Neural-network predictions for known or invented materials:

ML-r²SCAN shifted to the HSE06 gap run on orthorhombic Ca2NiH4 (Pmmn, orthorhombic) finished: lowest photon energy with direct absorption coefficient α_dir ≥ 10 μm⁻¹ = 2.30 eV
ML-r²SCAN+rVV10 shifted to the HSE06 gap run on C22H40N2O4 (Pbcn) finished: lowest photon energy with direct absorption coefficient α_dir ≥ 10 μm⁻¹ = 5.39 eV
ML-r²SCAN shifted to the HSE06 gap run on Sr2TiO4 (Pbam) finished: lowest photon energy with direct absorption coefficient α_dir ≥ 10 μm⁻¹ = 4.93 eV
ML-r²SCAN+rVV10 shifted to the HSE06 gap run on Tl2OsBr4F2 (P4/mmm) finished: lowest photon energy with direct absorption coefficient α_dir ≥ 10 μm⁻¹ = 2.80 eV
ML-r²SCAN shifted to the HSE06 gap run on Ca2PdF6 (Cmce) finished: lowest photon energy with direct absorption coefficient α_dir ≥ 10 μm⁻¹ = 6.42 eV
ML-r²SCAN+U+rVV10 shifted to the HSE06 gap run on Na3Os2RuI12 (P2/c) finished: lowest photon energy with direct absorption coefficient α_dir ≥ 10 μm⁻¹ = 1.29 eV
ML-r²SCAN+rVV10 shifted to the HSE06 gap run on rhombohedral ThHSeI (R3m, rhombohedral) finished: lowest photon energy with direct absorption coefficient α_dir ≥ 10 μm⁻¹ = 3.72 eV
ML-r²SCAN+rVV10 shifted to the HSE06 gap run on orthorhombic CaIn2Te2Se2 (Cccm, orthorhombic) finished: lowest photon energy with direct absorption coefficient α_dir ≥ 10 μm⁻¹ = 2.80 eV
ML-r²SCAN+rVV10 shifted to the HSE06 gap run on CaSnI4 (C2/m) finished: lowest photon energy with direct absorption coefficient α_dir ≥ 10 μm⁻¹ = 3.47 eV
ML-r²SCAN shifted to the HSE06 gap run on orthorhombic Ag2CdRuSe2S2 (Pmm2, orthorhombic) finished: lowest photon energy with direct absorption coefficient α_dir ≥ 10 μm⁻¹ = 1.30 eV
ML-r²SCAN shifted to the HSE06 gap run on monoclinic sodium orthoantimonate (Na3SbO4) (P2/c, monoclinic) finished: lowest photon energy with direct absorption coefficient α_dir ≥ 10 μm⁻¹ = 5.13 eV
ML-r²SCAN shifted to the HSE06 gap run on tetragonal NaCaLaCO5 (I41/amd, tetragonal) finished: lowest photon energy with direct absorption coefficient α_dir ≥ 10 μm⁻¹ = 6.93 eV
ML-r²SCAN shifted to the HSE06 gap run on tetragonal KLi2PaF8 (I-4m2, tetragonal) finished: lowest photon energy with direct absorption coefficient α_dir ≥ 10 μm⁻¹ = 6.81 eV
ML-r²SCAN+rVV10 shifted to the HSE06 gap run on TcSeO6F (Cm) finished: lowest photon energy with direct absorption coefficient α_dir ≥ 10 μm⁻¹ = 4.39 eV
ML-r²SCAN shifted to the HSE06 gap run on orthorhombic KZrGeF7 (Pmna, orthorhombic) finished: lowest photon energy with direct absorption coefficient α_dir ≥ 10 μm⁻¹ = 6.10 eV
ML-r²SCAN shifted to the HSE06 gap run on Al2Sn2SbPO12 (C2/m) finished: lowest photon energy with direct absorption coefficient α_dir ≥ 10 μm⁻¹ = 5.65 eV